Machine-learning estimates, not calculations

h-BN in P63/mmc, hexagonal, S-for-N substitution neighboring an In-for-B substitution by ML-estimated HSE06 → E_b (isolated defects minus complex) for (In_B–S_N)^{-1} from In_B^{-1} + S_N^{0} 3.08 eV
diamond cubic Si in Fd-3m, cubic, substitutional Pt neighboring substitutional Ge by ML-predicted HSE06 → E_b (isolated defects minus complex) for (Ge_Si–Pt_Si)^{+2} from Ge_Si^{0} + Pt_Si^{+2} 0.01 eV
cubic Y2O3 in Ia-3, cubic, Fe-for-Y substitution neighboring a Fe-for-Y substitution by surrogate HSE06 → E_b (isolated defects minus complex) for (Fe_Y–Fe_Y)^{-2} from Fe_Y^{-1} + Fe_Y^{-1} 0.15 eV
4H-SiC in P63mc, hexagonal, Mn-for-Si substitution neighboring a Ge-for-Si substitution by ML-estimated HSE06 → E_b (isolated defects minus complex) for (Ge_Si–Mn_Si)^{0} from Ge_Si^{0} + Mn_Si^{0} -0.01 eV
2H-WS2 in P63/mmc, Ge on W's site next to Zr on W's site by surrogate HSE06 → E_b (isolated defects minus complex) for neutral defects 0.12 eV
2H-MoS2, Se-for-S substitution neighboring an As-for-S substitution by ML-HSE06 → E_b (isolated defects minus complex) for neutral defects -0.04 eV
ZnGaInO4 in P2/m, monoclinic, Fe at an interstitial site neighboring a B-for-Ga substitution, ordered alloy by ML-HSE06 → E_b (isolated defects minus complex) for (B_Ga–Fe_i)^{+1} from B_Ga^{0} + Fe_i^{+1} 0.76 eV
cubic In2O3, Fe at an interstitial site neighboring an Al-for-In substitution by ML-predicted HSE06 → E_b (isolated defects minus complex) for (Al_In–Fe_i)^{+2} from Al_In^{0} + Fe_i^{+2} 0.55 eV